Learned estimates of DFT results (not calculations)

Crystal & Space group & System & Functional & Remark & Result \\
\hline
Al3 Ca2 Ge1 & R-3m & (0001) surface plane & ML-r2SCAN meta-GGA & - & surface energy 0.85 J/m2 \\
glassy 79TeO$_2$–21SrO (mol%) & - & - & ML-r2SCAN+rVV10 & a learned potential made the glass & formation energy -1.48 eV/atom \\
Cs2 I9 Np3 Rb1 S6 & P4/nmm & - & ML-r2SCAN+rVV10 & - & hole mass 4.3 m_e \\
LiScIn2Cl6 & Fm-3m & - & ML-r2SCAN+rVV10 & - & electron effective mass 2.8 m_e \\
As2 Ca3 Se2 Zn2 & R-3m & - & ML-r2SCAN meta-GGA & - & electronic permittivity by r2SCAN 7.67 \\
Co1 Fe13 Ge5 Si2 & Pnma & (013) surface plane & ML-r2SCAN meta-GGA & - & work function 4.56 eV \\
C16 O48 Rh1 Ti7 & P-1 & - & ML-HSE06 hybrid DFT & - & estimated band gap 1.87 eV \\
orthorhombic Bi$_2$O$_2$S(110)/cubic BAs(111)A interface, lattice match 3 & - & - & ML-r2SCAN+rVV10 & this method failed a lab check & work of separation 1.43 J/m² \\
Cd2GaO2N & Cmc21 & (010) surface, from the bulk band edges & ML-r2SCAN meta-GGA & - & ionization potential 5.62 eV \\
HfTa2O7 & Pnma & neutral O vacancy, O-rich & ML-r2SCAN meta-GGA & - & formation energy 5.91 eV \\
Sr2SnS3 & P-3m1 & - & ML-r2SCAN meta-GGA & - & electron effective mass 0.38 m_e \\
In2GeS & I-42d & - & ML-r2SCAN meta-GGA & - & mean lattice thermal conductivity with one isotope of each element at 300 K by the Boltzmann equation in r2SCAN 8.1 W/(m K) \\
crystalline Zr3HfC4 on amorphous SiO2 & - & - & ML-r2SCAN meta-GGA & a learned potential made the glass & unrelaxed work of separation 1.08 J/m² \\
As2 Co1 Fe1 & Pmn2$_1$ & - & ML-r2SCAN meta-GGA & - & formation energy -0.15 eV/atom \\
Lu3 Nb1 O7 & P3m1 & - & ML-r2SCAN meta-GGA & - & formation energy -3.57 eV/atom \\
glassy 68.3HfO$_2$–24.2La$_2$O$_3$–3.7ZrO$_2$–3.7TeO$_2$ (mol%) & - & - & ML-r2SCAN+rVV10 & a learned potential made the glass & Young's modulus 108 GPa \\
Mo1 Zr5 & C2/m & interchange of one Zr atom and one Mo atom, charge: 0 & ML-r2SCAN meta-GGA & - & energy to exchange two nearby atoms 0.27 eV \\
As1 C2 Ti3 & R-3m & - & ML-r2SCAN meta-GGA & - & bulk modulus 200 GPa \\
O5 Si1 Sm2 & C2/c & (10-1) surface plane & an ML model of the study of adsorption in HSE06 (starting from r2SCAN's structures) & - & adsorption energy of S by HSE06 0.92 eV \\
As2 Be2 Cs1 Rb1 & Cm & - & ML-DD-RSH-CAM with spin-orbit coupling & - & estimated band gap 2.33 eV \\
Ga2 Ge1 S4 & I-4 & V$_\text{S}$ (q = 0) defect, sulfur-rich environment & ML-r2SCAN meta-GGA & - & formation energy 2.25 eV \\
RbLiSeO4 & P-4m2 & - & ML-r2SCAN, quasi-harmonic to first order & - & mean linear thermal expansion at 300 K by r2SCAN 23.7 10⁻⁶/K \\
Ag1 Cr1 O4 & P4/n & - & ML-HSE06 hybrid DFT & - & estimated band gap 1.56 eV \\
Cu(100)/monolayer SnO contact & - & - & ML-r2SCAN+rVV10 & - & unrelaxed work of separation 1.24 J/m² \\
Ir2 Li1 Ta1 & Cmcm & (001) surface plane & an ML model of the study of adsorption in HSE06+D4 (starting from r2SCAN's structures) & - & adsorption energy of H by HSE06+D4 -1.19 eV \\
Ba3Ru2Al4 & I4/mmm & - & ML-r2SCAN meta-GGA & - & formation energy -0.34 eV/atom \\
Ta14 W1 & P4$_2$/mnm & - & ML-PBEsol + spin-orbit coupling & - & resistivity at 300 K 144 μΩ cm \\
Al1 Ga1 Ra1 Se4 & P4/nbm & (111) surface plane & ML-r2SCAN+rVV10 & - & surface energy 0.48 J/m2 \\
glassy Ga$_{17}$Sb$_{13}$Se$_{62}$Mg$_8$ & - & - & ML-r2SCAN with HSE06's shift & a learned potential made the glass; this method failed a lab check & estimated Tauc gap 1.57 eV \\
Mg1 Te1 & Pa-3 & Li$_\text{Mg}$ defect & ML-r2SCAN with HSE06 band edges & further charges may be stable & transition level above valence band (+1/0) 0.33 eV \\
Al3In3As2P4 & P1 & As migration by the vacancy mechanism, charge: -3, path: the easiest & ML-HSE06 on a learned potential's paths & - & migration barrier 1.78 eV \\
La2 O6 Sb1 Tl1 & P2$_1$/c & - & ML-HSE06 hybrid DFT & - & estimated band gap 3.69 eV \\